Neither calculated nor measured, every value below is a machine-learned model's estimate of what the named method would find. Some random noise has been added.

Question: For the 1NN complex of Na on the B sublattice with one Na atom in an interstitial position in bulk hexagonal BN, what is the neutral complex binding energy in ML-predicted HSE06? Answer: about 5.84 eV.
Based on ML-predicted HSE06, the binding energy of the added interstitial for the vacancy-dopant cluster Ge2V in silicon after capturing a single Zn interstitial (remark: all defects neutral) is estimated at about 5.0 eV.
We report the ML-predicted HSE06 pair binding energy (energy of the isolated neutral defects minus that of the neutral pair) for the nearest-neighbour configuration of an extra Mn atom between lattice sites and Se on the Si sublattice in SiGe, ordered as zinc blende (the real alloy is random) as 0.5 eV.
Here the total binding energy for a monovacancy with one Se and three Zn substituted in its first shell in silicon (remark: all defects neutral) is given by ML-predicted HSE06 as 8.11 eV.
Estimated segregation energy (negative when the best interface site is more stable than a site inside the semiconductor) for an extra W atom between lattice sites sitting between the CuGa2 (relaxed from COD 1524302) film and the Si(111) surface (remark: an idealized interface) (ML-predicted r2SCAN): about -1.6 eV.
ML-predicted HSE06 predicts the defect binding energy (pair and separate parts all uncharged, positive means bound) for Ta substituting for Si paired with the Cl-on-Si substitution at nearest-neighbour distance in silicon to be 2.3 eV.
In ML-predicted r2SCAN, the work of separation associated with a layer of Ir(111) on a substrate of Al-ended 312 MAX-type Ti3AlC2(0001) with 0.67 ML of Mn sandwiched between them (remark: not checked against measurements) is 4.0 J/m².
The value we adopt for the ML-predicted HSE06 capture energy (drop in energy on adding one neutral interstitial to the neutral cluster) of Si containing a single Au interstitial attached to the vacancy-centred Bi2V cluster is about 3.6 eV.
Checked the ML-predicted r2SCAN+rVV10 impurity-modified work of separation for In(101) in contact with Al-ended LiAlO2(101) (γ-LiAlO2 structure) across an interface containing 9.6 atoms of Si per square nanometre (remark: this method failed a lab check: a work of adhesion's change between two substrates) and got 1.2 J/m2.
The pair binding energy (energy of the isolated neutral defects minus that of the neutral pair) for Zn at an interstitial site immediately neighbouring Cd occupying one Sn site in SnO2, according to ML-predicted HSE06, is 4.0 eV.
Turning to Bi(0001) on MoN-ended MoN(11-20) (δ-MoN structure) with Cl at a dose of 3.6e14 cm^-2 trapped beneath the film (remark: not checked against measurements), the ML-predicted r2SCAN impurity-modified work of separation amounts to about 0.1 J/m².
